Q: What does ML-DFT-r2SCAN give for V₂InAs (11-20) [P-6m2, #187]?
A: The surface energy per unit area is 1.3 J/m².

Task: estimate the ML-DFT-r2SCAN result for a neutral O vacancy defect in C₁₀H₂₂N₄O₁₀ [C2, #5] (O-rich).
Answer: ΔEf 2.5 eV

Q: What does ML-r²SCAN+rVV10 give for the Sn(101)/1L WSSe (Se side down) contact?
A: The unrelaxed W_sep is 0.4 J/m².

Q: What does ML-DFT-r2SCAN give for a neutral Pt vacancy defect in TiPt₂ [I4/mmm, #139] (Pt-rich)?
A: The ΔEf is 1.9 eV.

Task: estimate the ML model of the study of adsorption in HSE06 (starting from r²SCAN's structures) result for BaZn₅P₄ (011) [Pmmn, #59].
Answer: OH adsorption energy (HSE06) 0.0 eV

Task: estimate the ML-DFT-HSE06 result for HfPo₂B₄S₆ [P-3m1, #164].
Answer: estimated electronic band gap 1.2 eV

Q: What does ML-DFT-r2SCAN give for MgTi3N4 [Pm-3m]?
A: The ρ(300 K) is 22 μΩ·cm.

Q: What does ML-HSE06 with spin–orbit coupling give for the Al₀.₇₅Ga₀.₂₅As₀.₆₈₇₅Sb₀.₃₁₂₅/AlAsP (31.25% P) heterojunction (substrate: Ge(110)) (remark: this method failed a lab check)?
A: The valence band offset of Al₀.₇₅Ga₀.₂₅As₀.₆₈₇₅Sb₀.₃₁₂₅ with respect to AlAs₀.₆₈₇₅P₀.₃₁₂₅ is 0.9 eV.